Surrogate-model predictions

Within ML-r2SCAN, mobile interstitial Pt in the +1 charge state in rutile SnO2 is found to have a long-range migration barrier of 0.65 eV.
Within surrogate r2SCAN, Cl on interstitial sites in the +3 charge state in rock-salt MgO is found to have a diffusion barrier of 1.39 eV.
The Sc_Si–V_Si complex with charge -2 in SiC (F-43m) (3C) was studied in ML-predicted r2SCAN, where its activation energy for migration equals 3.92 eV.
Se atom at an interstitial site in charge state +2 in silicon was studied in ML-estimated r2SCAN, where its long-range migration barrier equals 1.54 eV.
Within ML-estimated r2SCAN, Pt on interstitial sites carrying total charge +1 in ZrO2 (monoclinic) is found to have a rate-limiting migration barrier of 2.62 eV.
The Co interstitial carrying total charge 0 in BN (P63/mmc) (hexagonal) was studied in ML-estimated r2SCAN, where its long-range migration barrier equals 0.23 eV.
The +2 state of interstitial Ni in InGaAs2 (P-4m2) (ordered zinc-blende) was studied in estimated r2SCAN, where its diffusion barrier equals 0.65 eV.
Vacancy-assisted C on Se sites (with V_Se) in the 0 charge state in ZnSe (F-43m) (zinc-blende) was studied in surrogate HSE06, where its kinetic barrier to long-range diffusion equals 2 eV.